ML estimates for materials that may not exist.

trigonal Ga3Mg2Y (#164) | ML-DFT (r2SCAN) | Debye temperature θD: 310 K
HfPtCuAl (F-43m) | ML-DFT (r2SCAN) | Debye temperature θD: 227 K
Th3Ti3Zn3In6Pt3W13 (P-4m2) | ML-DFT (r2SCAN) | Debye temperature θD: 293 K
tetragonal NaCu2SiSe4 (#121) | ML-DFT (r2SCAN) | Debye temperature θD: 221 K